Formula, Space group, System, Method, Remark, Result
Ba5Ga5Sb, P-6m2, -, ML-r²SCAN, -, stiffness matrix element C13 18 GPa
Zr₄Nb₂C₃As₃, "C2/c, #15", -, ML-r²SCAN, -, Ranganathan–Ostoja-Starzewski anisotropy index 0.4
cotunnite-type BaH₂, -, -, ML-r2SCAN shifted to the HSE06 gap, -, 589 nm refractive index 2.0
SrMg₂P₂, "R3, #146", -, ML-r²SCAN, -, stiffness matrix element C12 32 GPa
CeCoGe₃, "I4mm, #107", -, ML-r²SCAN, -, density of states at the Fermi level 0.41 per eV per atom
CdGa₂Se₄, "I4̄, #82", -, ML-r2SCAN+rVV10 and r2SCAN, -, conduction-band polaron binding energy 12 meV
RbSnO, I4/mmm, at 300 K, ML-r²SCAN, -, median phonon group velocity (heat-carrying modes) 1.7 km/s
PbRu4Mn4, P42/n, -, ML-r²SCAN, -, imaginary part of the interband dielectric function at 0.5 eV 66
ordered Ga₀.₇₅Al₀.₂₅P, "P4̄3m, #215", "Si on the Al site, at the defect's most favorable μ limit", ML-r2SCAN with HSE06 band edges, further charges may be stable, defect formation energy of the +1 charge state for EF at the valence band edge -1.0 eV
BaBiBS4, C2/m, at 300 K, ML-r2SCAN+rVV10, -, median relaxation time τ of the heat carriers 5 ps
Zr₈Al₁₈ZnGa₆Ag₃, "Immm, #71", -, ML-r²SCAN, -, optical reflectivity R at 650 nm 58 %
MnCr₄GePd₃Pt₄, "Pm, #6", -, ML-r²SCAN, -, stiffness matrix element C11 262 GPa
KSr₂(BO₃)Cl₂, "R32, #155", -, ML-r²SCAN, -, phonon free energy Fph(200 K) 39 meV atom⁻¹
Ba2Ge3P, Fmmm, -, ML-r²SCAN, -, imaginary part of the interband dielectric function at 1.5 eV 11
Cu₃B₇O₁₃Cl, "R3c, #161", -, ML-r2SCAN+U, -, mean vibrational frequency 619 1/cm
Ba₃Ga₄Au₂, "P6̄m2, #187", -, ML-r²SCAN, -, σ_abs/V for a small spherical nanoparticle in water at λ = 400–700 nm 25 μm²/μm³
TiHfSi, P4/nmm, -, ML-r²SCAN, -, CIELAB lightness L* 77
RaTiO3, Fmm2, -, ML-r²SCAN, -, estimated volume deformation potential of the band gap aV 2.9 eV
BeSe, "Pnma, #62", "Al on the Be site, at the defect's most favorable μ limit", ML-r2SCAN+rVV10 with HSE06 band edges, further charges may be stable, defect formation energy of the 0 charge state for EF at the valence band edge 2.0 eV
SrIn₂O₄, "Cmcm, #63", -, ML-r²SCAN, -, polaronic binding energy of a hole 287 meV
ClSZnBi₂, "Cmc2₁, #36", -, ML-r2SCAN+rVV10, -, phonon free energy Fph(600 K) -221 meV atom⁻¹
NaHTeOF₄, "P2₁, #4", -, ML-r²SCAN, -, maximum piezoelectric energy-harvesting figure of merit (FOM) 1.0 GPa
RuOGa₂, "C2/c, #15", -, ML-r²SCAN, -, net magnetic moment μ 0.00 μB per atom
SiZrOx glass (Si:Zr = 59:41), -, -, ML-r2SCAN+rVV10, a learned potential made the glass, avg. CN of cations 4.8